Surrogate-model predictions

P42/mnm SnO2(100) on top of C2/m Sc2Si2O7(010)
functional: ML-r2SCAN+rVV10
ideal work of separation (W_sep): 0.94 J m-2

Fm-3m Rh2P(100) on top of P6/mmm SrPd5(0001)
functional: ML-r2SCAN+rVV10
ideal work of separation (W_sep): 3.53 J m-2

I4/mmm MoSi2(101) on top of Pm-3m Ti3AlN(100)
functional: ML-r2SCAN+rVV10
ideal work of separation (W_sep): 3.25 J m-2

P63/mcm Y5Ge3(0001) on top of P63/mmc Mg(0001)
functional: ML-r2SCAN+rVV10
ideal work of separation (W_sep): 1.47 J m-2

P-3m1 Ta2C(01-11) on top of P63/mmc MnAs(10-11)
functional: ML-r2SCAN+rVV10
ideal work of separation (W_sep): 2.8 J m-2

P-3m1 Sb2Te(0001) on top of Fm-3m Au(100)
functional: ML-r2SCAN+rVV10
ideal work of separation (W_sep): 1.24 J m-2

Ce(111)–LaAlO3(11−20) interface
functional: ML-r2SCAN+rVV10
remark: this method failed a lab check: a work of adhesion's change between two substrates
separation work: 1.85 J m-2

Pa-3 PdSb2(110) on Pm-3m MgPd(110)
functional: ML-r2SCAN+rVV10
ideal work of separation (W_sep): 2.02 J m-2

Pm-3m TmMg(100) on P4/nmm SmSF(001)
functional: ML-r2SCAN+rVV10
remark: this method failed a lab check: work of separation
ideal work of separation (W_sep): 2.41 J m-2

I41md TaP(101) on top of Fm-3m Al(100)
functional: ML-r2SCAN+rVV10
ideal work of separation (W_sep): 2.74 J m-2

P-62m Pt2Ge(10-10) on Fd-3m LuRh2(110)
functional: ML-r2SCAN+rVV10
ideal work of separation (W_sep): 3.96 J m-2

P4/mmm TiAlN2(001) [rock salt (100)] on top of Fm-3m LaBi(100)
functional: ML-r2SCAN+rVV10
ideal work of separation (W_sep): 1.09 J m-2

Pm-3m HoMg(100) on P-3m1 SrZn2As2(10-11)
functional: ML-r2SCAN+rVV10
remark: this method failed a lab check: work of separation
ideal work of separation (W_sep): 1.73 J m-2

P6/mmm CoSn(10-10) on top of Fm-3m NbN(100)
functional: ML-r2SCAN+rVV10
ideal work of separation (W_sep): 2.14 J m-2

Pm-3m YMg(111) on top of P-3m1 CaCd2Sb2(0001)
functional: ML-r2SCAN+rVV10
remark: this method failed a lab check: work of separation
ideal work of separation (W_sep): 2.17 J m-2

P63/mmc PdTe(0001) on top of P-3m1 SrZn2P2(0001)
functional: ML-r2SCAN+rVV10
remark: this method failed a lab check: work of separation
ideal work of separation (W_sep): 1.83 J m-2

Pm-3m Cu3Au(100) on top of I-42m Ag2ZnSnS4(103)
functional: ML-r2SCAN+rVV10
remark: this method failed a lab check: work of separation
ideal work of separation (W_sep): 1.99 J m-2

Ti(0001)–LiGaO2(100) interface
functional: ML-r2SCAN+rVV10
remark: this method failed a lab check: a work of adhesion's change between two substrates
separation work: 3.02 J m-2

Fm-3m ScAs(100) on top of Pbam Ru5Si3(100)
functional: ML-r2SCAN+rVV10
ideal work of separation (W_sep): 2.68 J m-2

R-3m NaYS2(10-14) on Pna21 BiInO3(110)
functional: ML-r2SCAN+rVV10
ideal work of separation (W_sep): 0.8 J m-2

I4/mmm In(001) on top of Fm-3m CoO(100)
functional: ML-r2SCAN+rVV10
remark: this method failed a lab check: work of separation
ideal work of separation (W_sep): 0.71 J m-2

R-3m Ti8C5(01-12) on Fm-3m SrS(100)
functional: ML-r2SCAN+rVV10
remark: this method failed a lab check: work of separation
ideal work of separation (W_sep): 0.94 J m-2

P63/mmc AuSn(10-10) on P4/mmm TiAlN2(110) [rock salt (100)]
functional: ML-r2SCAN+rVV10
ideal work of separation (W_sep): 1.03 J m-2

Pm-3m ZrRu(110) on top of Pa-3 MgSe2(110)
functional: ML-r2SCAN+rVV10
remark: this method failed a lab check: work of separation
ideal work of separation (W_sep): 2.75 J m-2